Estimated by a model fitted to DFT

Task: estimate the ML-predicted r2SCAN result for vacancy-assisted diffusion of substitutional barium on gallium sites in GaN [P6₃mc] (wurtzite, 4- charge state).
Answer: migration barrier 2.7 eV

Task: estimate the surrogate HSE06 result for boron substituting for germanium neighboring interstitial vanadium in zinc-blende Si₀.₅Ge₀.₅ (modeled as an ordered alloy).
Answer: binding energy (positive if they attract) (between neutral defects) 1.4 eV

Q: What does ML-predicted HSE06 give for hafnium substituting for indium neighboring titanium substituting for gallium in CuAu-I ordered In₀.₅Ga₀.₅As [P4̄m2] (modeled as an ordered alloy)?
A: The binding energy (positive if they attract) (Hf_In(+1) + Ti_Ga(+1) → Hf_In–Ti_Ga(+2)) is -0.25 eV.

Q: What does ML-estimated HSE06 give for gallium substituting for aluminum neighboring lithium substituting for aluminum in corundum (Al₂O₃) (remark: shallow levels aren't counted)?
A: The transition level below conduction band (+1/0) is 7.35 eV.

Task: estimate the estimated HSE06 result for B on Ti's site next to P on Sr's site in tetragonal SrTiO3 [I4/mcm].
Answer: binding energy (positive if they attract) (B_Ti(-1) + P_Sr(-1) → B_Ti–P_Sr(-2)) 0.26 eV

Q: What does surrogate HSE06 give for aluminum substituting for zinc neighboring calcium substituting for indium in GaInO₄Zn [P2/m] (modeled as an ordered alloy)?
A: The binding energy (positive if they attract) (Al_Zn(+1) + Ca_In(0) → Al_Zn–Ca_In(+1)) is 0.07 eV.

Q: What does estimated HSE06 give for bromine substituting for nitrogen neighboring an aluminum-site vacancy in wurtzite AlN [P6₃mc] (remark: shallow levels aren't counted)?
A: The transition level below conduction band (-1/-2) is 0.4 eV.

Task: estimate the ML-estimated HSE06 result for Ge on Be's site next to interstitial K in wurtzite BeO [P63mc].
Answer: binding energy (positive if they attract) (Ge_Be(-2) + K_i(+1) → Ge_Be–K_i(-1)) 2.47 eV

Q: What does ML-r2SCAN give for vacancy-assisted diffusion of substitutional lutetium on nitrogen sites in NTi [Fm3̄m] (rock-salt)?
A: The migration barrier is 3.92 eV.

Task: estimate the ML-predicted HSE06 result for Nb on Ga's site next to interstitial Mn in zinc-blende GaAs [F-43m].
Answer: binding energy (positive if they attract) (between neutral defects) 0.55 eV

Q: What does estimated HSE06 give for interstitial sulfur diffusion in OSn [P4/nmm] (tetragonal, 2- charge state)?
A: The migration barrier is 0.44 eV.

Task: estimate the ML-HSE06 result for nickel substituting for tungsten neighboring silicon substituting for tungsten in 2H-S₂W.
Answer: binding energy (positive if they attract) (Ni_W(-1) + Si_W(-2) → Ni_W–Si_W(-3)) -0.67 eV